Surrogate-model predictions

At the surrogate HSE06 hybrid DFT level, the vacancy-Mn pair (V$_{\mathrm{O}}$–Mn$_{\mathrm{i}}$) in baddeleyite-type hafnia (remark: shallow levels aren't counted) shows a transition level above valence band (+2/+1) of 3.4 eV.